Machine-learning estimates, not calculations

According to ML-predicted hybrid DFT (HSE06), a substitutional vanadium impurity at the germanium site adjacent to a substitutional boron impurity at the germanium site in zinc-blende SiGe (ordered mixed crystal) has a pairing energy for (B_Ge–vanadium_Ge)^2- formed from B_Ge^- + vanadium_Ge^- (> 0 is attractive) of -0.27 eV.

According to ML-predicted HSE06, the As_O-La_In pair in bixbyite In2O3 has a binding energy (positive if they attract) (between neutral defects) of 0.01 eV.

According to ML-predicted HSE06, the Sc_Ti-Cu_i complex in rutile (TiO2) has a binding energy with pair and constituents neutral of 3.03 eV.

At the ML-estimated HSE06 level, the nearest-neighbour configuration of As occupying one O site and Ca occupying one Hf site in monoclinic HfO2 shows a binding energy (attraction positive) for As_O(0) + Ca_Hf(-2) → As_O–Ca_Hf(-2) of 0.37 eV.